Estimates, from a fitted model

# ML-estimated atomic volume [Å³]; ML-estimated melting temperature [kelvins]; ML-estimated heat of formation [eV atom⁻¹]
Al7H12Br2O is 14.96 537 -0.43
Cs3Nd2V3O12 is 18.00 1613 -2.86
Ba3Cu2As4 is 26.8 1378 -0.88
Rb2In2P2S9 is 26.6 995 -0.84
lutetium aluminum carbide (LuAl3C3) is 12.13 2324 -0.51
P-3m1 Na2CeP2 is 24.1 1375 -1.01
sodium manganese fluoride (Na2MnF6) is 13.13 801 -2.80
Cd2GeSe4 is 26.4 1126 -0.56
AgMnH2CSO6 is 11.71 767 -1.31
TlGaP2S6 is 23.8 875 -0.53
Tb(HSe)3 is 18.25 741 -0.81
H2C6IBr3 is 18.68 512 0.18
CdHg4C6S6Br4As6 is 24.0 622 0.00
AlCrH9I3N4 is 15.30 705 -0.58
indium copper sulfide (In2CuS4) is 21.0 1200 -0.64
ScMoHSeO7 is 13.32 1017 -1.98
B4IMnO4 is 16.50 1056 -1.67
TbIn5Ru is 22.4 1394 -0.39
NaCrO3F is 13.96 671 -2.00
Cs2Al2Te3C3Cl17 is 30.4 394 -1.00
rubidium phosphide (RbP5) is 26.4 659 -0.28
La2CoRu0.25Ti0.75O6 is 12.21 1999 -3.06
NaFeSbO4F is 12.38 1335 -1.94
RbHf2CoTe2Se4 is 27.8 1462 -1.13
P4/mmm Ca0.4La1.25Ba1.35Cu3O1.42S5.68 is 19.82 1341 -1.57
terbium palladium iodide (Tb3PdI3) is 31.7 1337 -1.25
Ce2Ti2O5N2 is 12.08 2023 -3.05
Si2B4Ru5 is 10.77 1939 -0.43
Y0.5La0.5Tl intermetallic is 28.4 1506 -0.52
Sn4TeSe3 is 28.7 993 -0.41
europium yttrium palladium sulfide (Eu0.06Y0.94Pd3S4) is 18.35 1478 -1.00
SbCS2Cl2OF5 is 19.40 328 -1.31